Estimates, from a fitted model

For each compound: ML-estimated temperature of fusion [kelvins]; ML-estimated average volume per atom [Å^3]; ML-estimated formation enthalpy [eV per atom]; ML-estimated polycrystalline bulk modulus [gigapascals]
Tl9Sb7Te6Se9: 810 30 -0.29 34
hexagonal CoH3 [P6_3/m]: 670 5.9 0.09 80
CeSn: 1800 30 -0.8 58
BaMo [P63/mmc]: 1200 34 0.29 30
HoSeI: 1600 34 -1.9 24
NiMg: 1300 14.4 -0.15 90
PbS2: 1000 24 -0.36 56
Rb3DyCl6: 1100 35 -2.4 16
Ag5Hg: 1000 17.6 -0.01 100
SiWO5: 1300 12.9 -2.5 55